Machine-learning estimates, not calculations

[surrogate r2SCAN+rVV10] SmRh(110) on TaTe4(100): work of separation (WoS) = 1.65 J/m^2
[surrogate r2SCAN+rVV10] Mn2Au(110) on MoSi2(001): work of separation (WoS) = 2.8 J/m^2
[surrogate r2SCAN+rVV10] YNi2(111) on SrMg(111): work of separation (WoS) = 2.32 J/m^2
[surrogate r2SCAN+rVV10] Al(100) on Ca3WO6(001) (remark: this method failed a lab check: work of separation): work of separation (WoS) = 1.34 J/m^2
[surrogate r2SCAN+rVV10] BaCO3(001) on BaPbO3(110): work of separation (WoS) = 0.83 J/m^2
[surrogate r2SCAN+rVV10] ThNi2(0001) on Rb2O(111) (remark: this method failed a lab check: work of separation): work of separation (WoS) = 0.65 J/m^2
[surrogate r2SCAN+rVV10] Ce(001) bonded to C(001) (diamond structure) (remark: this method failed its lab check): interfacial cleavage energy = 3.81 J/m^2
[surrogate r2SCAN+rVV10] Imm2 Cu2SnTe3(121) on Fm-3m SrO(100) (remark: this method failed a lab check: work of separation): work of separation (WoS) = 0.46 J/m^2
[surrogate r2SCAN+rVV10] Ta3Al2C(110) on Ga2AsP(112) [zincblende (110)] (remark: this method failed a lab check: work of separation): work of separation (WoS) = 2.26 J/m^2
[surrogate r2SCAN+rVV10] Pm-3n W(110) on R-3m LiPb(11-20): work of separation (WoS) = 2.4 J/m^2
[surrogate r2SCAN+rVV10] FePt(101) on CoGe2(110): work of separation (WoS) = 3.1 J/m^2
[surrogate r2SCAN+rVV10] Sr(001) bonded to Mg-terminated KMgF3(001) (cubic perovskite type) (remark: this method failed a lab check: a work of adhesion's change between two substrates): interfacial cleavage energy = 0.35 J/m^2
[surrogate r2SCAN+rVV10] P63/mmc Cd(0001) on Fm-3m SrS(100) (remark: this method failed a lab check: work of separation): work of separation (WoS) = 0.54 J/m^2
[surrogate r2SCAN+rVV10] MoSi2(101) on Nb2C(201): work of separation (WoS) = 4.06 J/m^2
[surrogate r2SCAN+rVV10] F-43m CdSe(100) on P42/mnm MgF2(100): work of separation (WoS) = 0.27 J/m^2
[surrogate r2SCAN+rVV10] Cr(110) on Ge3N4(10-10) (remark: this method failed a lab check: work of separation): work of separation (WoS) = 4.01 J/m^2
[surrogate r2SCAN+rVV10] Bi(0001) on YAg(111): work of separation (WoS) = 1.8 J/m^2
[surrogate r2SCAN+rVV10] Fe(100) on BaBiO3(010) (remark: this method failed a lab check: work of separation): work of separation (WoS) = 2.47 J/m^2
[surrogate r2SCAN+rVV10] NiB(010) on OsSb2(010) (remark: this method failed a lab check: work of separation): work of separation (WoS) = 1.48 J/m^2
[surrogate r2SCAN+rVV10] Ti2O3(0001) on PdAs2(111): work of separation (WoS) = 2.24 J/m^2
[surrogate r2SCAN+rVV10] P42/mnm IrO2(101) on I4/mmm NbPd3(001): work of separation (WoS) = 4.69 J/m^2
[surrogate r2SCAN+rVV10] Zr3AlN(001) on Hf5Al3N(10-11): work of separation (WoS) = 3.1 J/m^2
[surrogate r2SCAN+rVV10] Fm-3m Co2MnSi(111) on P-3m1 Sm2O2S(0001) (remark: this method failed a lab check: work of separation): work of separation (WoS) = 2.54 J/m^2
[surrogate r2SCAN+rVV10] CuBr(100) on AlP(110): work of separation (WoS) = 1.05 J/m^2